Estimates, from a fitted model

Yes — the room-temperature ML-estimated phonon thermal conductivity of Bi2In2Ca (P-3m1, #164) is 2.24 W/(m K).
-- ML-estimated lattice contribution to the thermal conductivity of HgGdGeAs2P is 1.73 W/(m K)